Machine-learning estimates, not calculations

With ML-predicted r2SCAN+rVV10, we obtain for I-4 Ni3P(110) on Pnma BaH2(001) (remark: this method failed a lab check: work of separation) a work of separation of 1.17 J/m². Calculations on the P21/c Co2Al9(001)/Im-3m W(100) interface with ML-predicted r2SCAN+rVV10 yield a work of separation of 5.21 J/m².